At the ML-DFT-r2SCAN level, Ga3VO7 [C2] shows a high-frequency dielectric constant of 3.97. According to ML-DFT-r2SCAN, cubic Ac4C9 [I-43d, No. 220] has a r2SCAN high-frequency relative permittivity of 9.4. At the ML-DFT-HSE06 level, monoclinic KAcSnS4 [P21/m, No. 11] shows a high-frequency dielectric constant of 4.37. At the ML-r2SCAN and r2SCAN+rVV10 level, orthorhombic HgZn4Te4S [Imm2, No. 44] shows a high-frequency dielectric constant of 8.2. At the ML-DFT-r2SCAN level, monoclinic In5As3Se3 [Cm, No. 8] shows a r2SCAN high-frequency relative permittivity of 9.2. At the ML-DFT-HSE06 level, triclinic Ca4LaTb3S4N4 [P-1, No. 2] shows a high-frequency dielectric constant of 5.77. At the ML-DFT-r2SCAN level, Cs4K2Rb2Y2H15F9 [C2/m] shows a high-frequency dielectric constant of 2.26. At the ML-DFT-HSE06 level, monoclinic LaBi7Si8O28 [C2, No. 5] shows a high-frequency dielectric constant of 3.77. At the ML-DFT-r2SCAN level, SrZnF4 [Cmc21] shows a high-frequency dielectric constant of 2.27. According to ML-DFT-r2SCAN, triclinic PN7O16 [P1, No. 1] has a high-frequency dielectric constant of 2.47. According to ML-DFT-r2SCAN, monoclinic Ag2Ca6Mg3ZrS12 [Cm, No. 8] has a r2SCAN high-frequency relative permittivity of 5.64. According to ML-DFT-r2SCAN, monoclinic Ca2MgCdTe4 [Cm, No. 8] has a r2SCAN high-frequency relative permittivity of 5.35. According to ML-DFT-r2SCAN, orthorhombic Sr2HfGeS3F6 [Pnma, No. 62] has a high-frequency dielectric constant of 3.51. According to ML-PBE0, orthorhombic Zn3PtO5 [Pca21, No. 29] has a high-frequency dielectric constant of 4.79. At the ML-DFT-HSE06 level, orthorhombic SrLaCuS3 [Pnma, No. 62] shows a high-frequency dielectric constant of 5.81. At the ML-DFT-HSE06 level, trigonal CsFeMo2O8 [P-3m1, No. 164] shows a high-frequency dielectric constant of 3.17.